Estimates, from a fitted model

For each compound: ML-estimated Debye characteristic temperature [K]; ML-estimated thermal conductivity [W m⁻¹ K⁻¹]; ML-estimated melting temperature T_m [K]; ML-estimated Vickers hardness [GPa]; ML-estimated highest Γ-point phonon frequency [cm⁻¹]
cobalt gold nitride (CoAuN$_{2}$) (Pna2$_{1}$, no. 33): 345, 26.7, 1206, 7.6, 890
lanthanum cobalt germanide (LaCo$_{2}$Ge) (Fm$\bar{3}$m, no. 225): 285, 9.9, 1475, 6.4, 260
intermetallic Co$_{0.31}$Mn$_{1.69}$CuGa: 337, 11.1, 1154, 4.50, 260
praseodymium cerium rhenium phosphide (Pr$_{0.16}$Ce$_{1.84}$Re$_{3}$P$_{5}$): 336, 3.19, 1991, 8.8, 430
intermetallic Mn$_{7}$Pt$_{3}$: 329, 17.2, 1720, 3.82, 250
Ho$_{0.637}$Ta$_{0.343}$Ti$_{0.98}$V$_{0.04}$C$_{2}$: 601, 17.0, 2899, 20.1, 760
yttrium rhodium boride (YRh$_{4}$B) (P6/mmm, no. 191): 380, 25.1, 2014, 7.2, 480
Mg2Al: 400, 63, 857, 2.09, 310